These calculated values have been blurred a little, so none is exact

β-Ga2O3 [C2/m], nearest-neighbour configuration of C at a site normally held by O and a single Be atom replacing Ga | approximate HSE06 (remark: Be_Ga–C_O(+5) has rearranged away from the named sites; Be_Ga–C_O(+5) may not be converged) | energy lowering upon pairing, Be_Ga(+1) + C_O(+4) → Be_Ga–C_O(+5): 4.45 eV
crystalline InGaZnO4, with Ga and Zn ordered in rows, nearest-neighbour configuration of substitutional Mg on the Zn site and Zn occupying one Ga site | approximate HSE06 | equilibrium binding energy at the valence band's top: -0.21 eV
2H-MoS2, Nb in place of one Mo atom beside Cl in place of one S atom | approximate HSE06 | equilibrium binding energy at mid-gap: 0.6 eV
α-Al2O3, vacancy on the Al sublattice next to a single Hf atom replacing Al | approximate HSE06 (remark: v_Al can rearrange into a lower defect) | binding energy (positive if they attract) (Hf_Al(+1) + v_Al(0) → Hf_Al–v_Al(+1)): 1.42 eV
β-Si3N4, V_N vacancy beside substitutional Al on the Si sublattice | approximate HSE06 | complex binding energy, Al_Si(-1) + v_N(+3) → Al_Si–v_N(+2): 2.31 eV
4H-SiC, As on Si's site next to Cl on C's site | approximate HSE06 (remark: As_Si–Cl_C(+4) may not be converged) | stabilization energy of the pair in As_Si(+1) + Cl_C(+3) → As_Si–Cl_C(+4): -2.02 eV
diamond cubic Si [Fd-3m], B-on-Si substitution and Ge occupying one Si site side by side | approximate HSE06 | fixed-charge binding energy for B_Si(-1) + Ge_Si(0) → B_Si–Ge_Si(-1): -0.07 eV
monoclinic HfO2, O vacancy beside a Ca atom occupying a Hf site | approximate HSE06 (remark: the host may rearrange around Ca_Hf(0)) | charge-neutral pair binding energy: 7.16 eV
zinc-blende CdTe [F-43m], complex of phosphorus at a tellurium site and a missing tellurium atom | approximate HSE06 | neutral-state association energy: 1.43 eV
HfZrO4 [Pc], single Si atom replacing Hf directly beside a single Sc atom replacing Hf, an ordered alloy | approximate HSE06 (remark: some electrons of Sc_Hf–Si_Hf(-2) may be the host's own) | pair binding energy at total charge -2: -0.04 eV
monoclinic ZrO2, Hf-on-Zr substitution and one O atom in an interstitial position on neighbouring sites | approximate HSE06 | binding energy (positive if they attract) (Fermi level at the host's own trapped hole's level): -0.05 eV
α-quartz SiO2, As in place of one Si atom paired with substitutional As on the Si sublattice | approximate HSE06 (remark: the host may rearrange around As_Si–As_Si(-2)) | binding energy associated with As_Si(-1) + As_Si(-1) → As_Si–As_Si(-2): 0.52 eV
zinc-blende ZnSe, vacant Zn site paired with a vacancy on the Zn site | approximate HSE06 (remark: v_Zn–v_Zn(0) can rearrange into a lower defect; the host may rearrange around v_Zn–v_Zn(0); v_Zn–v_Zn can rearrange into a lower defect) | association energy for v_Zn(0) + v_Zn(0) → v_Zn–v_Zn(0): 1.31 eV